Estimates, from a fitted model

# ML-estimated highest zone-centre phonon frequency [THz]; ML-estimated volume per atom [Å³/atom]; ML-estimated bulk modulus B [GPa]; ML-estimated point of fusion [K]; ML-estimated characteristic Debye temperature [K]
Co3H16C4Se4O4 | 102 11.1 17.5 528 257
Au2Si4Se11 | 14.0 26 20.1 876 158
calcium tantalum oxide Ca4Ta2O9 | 24.0 13.0 127 2350 463
CsK8(B7O12)3 | 46.8 12.4 36.5 1004 413
aluminum gallium iron sulfide Al3GaFeS7 | 14.9 19.9 56 1424 358
SnAs4Hg6Cl6 (#198) | 8.78 26 30.5 632 148
CsSb(IO4)2 | 25.4 17.7 26.0 851 202
yttrium gallium silicide YGaSi | 10.3 19.7 83 1554 394
manganese iridium oxide MnIr3O6 | 21.1 11.1 231 1727 363
Gd-Y-Pt-Mg compound Gd0.94Y0.06PtMg | 7.19 22 83 1560 211
ytterbium iron oxide Yb1.9Fe0.1O3 | 19.1 13.9 148 2416 387
Cu(LiS)2 (#164) | 13.4 15.6 50 1078 369
strontium sulfide SrS6 | 14.9 25 20.2 645 224
Ni2FeH6 | 44.5 5.9 130 849 577
terbium tungsten oxide Tb2W3O12 | 28.8 14.3 76 1524 301
RbSr0.2Ba0.8B3H12 (#33) | 72.0 12.2 16.9 718 271
Sr8V7O22 | 18.9 11.4 181 2263 566
Ca3SnF2 | 8.19 22 49.3 1609 353
Mn3As2H26S8O10 | 80.2 11.8 23.4 585 307
BeAl1.9917Cr0.0067Fe0.0016O0.8S3.2 | 21.5 16.6 95 1603 523
cadmium indium bromide Cd5In3Br (#193) | 4.36 25 42.1 549 150
Mn0.5Fe0.5CO3 | 43.0 10.1 109 1188 499
Ca2ZnTeO6 | 22.4 11.8 146 1852 475
TaTe0.6Se1.4 | 8.00 23 46.8 1504 172